formula, symmetry, case, functional, remark, result
hexagonal Al4C4Si, P6_3mc, "substitutional arsenic impurity at the aluminum site, growth conditions giving the lowest defect formation energy", ML-r2SCAN with HSE06 band edges, further charges may be stable, E_form (E_F at midgap) 2.34 eV
"glassy SiO2-CaO-MgO (31 mol% CaO and 3 mol% MgO, balance SiO2)", -, -, ML-r2SCAN+rVV10, a learned potential made the glass, E-modulus 69 GPa
K2Mg3Te4, P1, Te vacancy, ML-r2SCAN+rVV10 with HSE06 band edges, further charges may be stable, transition level ε(0/-) measured from the VBM 2.89 eV
hexagonal La, P6_3/mmc, dilute Y dopant, ML-r²SCAN, -, solution enthalpy referenced to the pure solute element 0.16 eV
tetragonal Ag6Al2Mg2S8Te, I-4, -, ML-r²SCAN, -, modulus of rigidity (G) 13.0 GPa
fluorite-type NiSi2(110) with an Al3Sc(111) overlayer, -, -, ML-r2SCAN+rVV10, this method failed a lab check, work of separation 2.37 J/m2
tetragonal ScRu2In intermetallic, P4/mmm, -, ML-r²SCAN, -, formation energy -0.32 eV per atom
glassy Ge50Se23Si27, -, -, ML-r²SCAN, a learned potential made the glass, static relative permittivity ε_r 17.1
tetragonal molybdenum iron phosphide (Mo2FeP2), P4/mbm, (201) slab, ML-r²SCAN, -, workfunction 4.59 eV
"glassy Al2O3-BaO-CaO-SiO2 (25 mol% Al2O3, 18.7 mol% CaO and 10 mol% SiO2, balance BaO)", -, -, ML-r²SCAN, a learned potential made the glass, static relative permittivity ε_r 11.7
rhombohedral lithium scandium indium chloride (LiScIn2Cl6), R-3, -, ML-r2SCAN+rVV10, -, effective mass of holes 1.52 m_e
RaMg3O4, P-3m1, (01-12) surface, ML-r2SCAN+U, -, surface energy per unit area 0.53 J/m2
tetragonal praseodymium zinc nickel arsenide (Pr6Zn5Ni62As2), I4/mmm, -, ML-r²SCAN, -, bulk modulus B 165 GPa
interface between Cu2Sb and Ge(110), -, -, ML-r2SCAN with HSE06 band edges, this method failed a lab check, n-type SBH 0.59 eV
rhombohedral rubidium dysprosium sulfide (RbDyS2), R-3m, "hydrogen at an interstitial site, growth conditions giving the lowest defect formation energy", ML-r2SCAN+rVV10 with HSE06 band edges, further charges may be stable, E_form (E_F at midgap) 1.71 eV
SrMo4O8(PO4)2, I-42m, "Mo vacancy, in the growth that favours it most", ML-r2SCAN with HSE06 band edges, further charges may be stable, E_form (E_F at midgap) 4.26 eV